Estimated by a model fitted to DFT

ML-predicted r2SCAN+rVV10 run on orthorhombic Zr₃AlN(021) on a monoclinic Nb₂Se(001) substrate finished: interfacial work of separation = 2.31 J/m²
ML-predicted r2SCAN+rVV10 run on I4/mcm CuAl2(101) on P6/mmm VB2(10-11) finished: interfacial work of separation = 2.56 J/m²
ML-predicted r2SCAN+rVV10 run on cubic yttrium dodecaboride (111) on a monoclinic ditellurium pentoxide (100) substrate (remark: this method failed a lab check: work of separation) finished: interfacial work of separation = 2.53 J/m²
ML-predicted r2SCAN+rVV10 run on hexagonal Nb₄AlC₃(0001) on an orthorhombic zirconium pentatelluride (010) substrate finished: interfacial work of separation = 2.08 J/m²
ML-predicted r2SCAN+rVV10 run on orthorhombic iron monoboride (110) on a cubic cesium hexachloroplumbate(IV) (110) substrate (remark: this method failed a lab check: work of separation) finished: interfacial work of separation = 0.9 J/m²
ML-predicted r2SCAN+rVV10 run on R-3m CuGaO2(01-12) on P21/c SrBiO3(010) finished: interfacial work of separation = 1.52 J/m²
ML-predicted r2SCAN+rVV10 run on tetragonal copper gallium sulfide (110) on a trigonal tellurium(101̄0) substrate finished: interfacial work of separation = 0.38 J/m²
ML-predicted r2SCAN+rVV10 run on barium(110) coating on calcium molybdate (112) (scheelite type) (remark: this method failed a lab check: a work of adhesion's change between two substrates) finished: interfacial work of separation = 1.29 J/m²
ML-predicted r2SCAN+rVV10 run on Im-3m Ta(100) on R-3c Ni3C(10-14) finished: interfacial work of separation = 5.35 J/m²
ML-predicted r2SCAN+rVV10 run on L12 TmIn₃(100) on a 3C-Ag(100) substrate finished: interfacial work of separation = 1.96 J/m²
ML-predicted r2SCAN+rVV10 run on silver(111) coating on molybdenum disilicide (101) (molybdenum disilicide type) (remark: this method has passed no lab check, and failed one on pairs that react) finished: interfacial work of separation = 2.32 J/m²
ML-predicted r2SCAN+rVV10 run on tetragonal CuAu(001) on a tetragonal InGaAs₂(100) [zincblende (110)] substrate (remark: this method failed a lab check: work of separation) finished: interfacial work of separation = 2.02 J/m²
ML-predicted r2SCAN+rVV10 run on hexagonal close-packed osmium(101̄0) on a hexagonal zirconium(101̄0) substrate finished: interfacial work of separation = 5.69 J/m²
ML-predicted r2SCAN+rVV10 run on orthorhombic yttrium orthoaluminate (110) on a rhombohedral Sr₃P₂O₈(0001) substrate finished: interfacial work of separation = 1.26 J/m²
ML-predicted r2SCAN+rVV10 run on P-3m1 Tm2O2S(0001) on P-3m1 SrMg2Bi2(0001) finished: interfacial work of separation = 0.95 J/m²
ML-predicted r2SCAN+rVV10 run on α-V₃S(110) on a rhombohedral NaTlO₂(101̄4) substrate (remark: this method failed a lab check: work of separation) finished: interfacial work of separation = 3.07 J/m²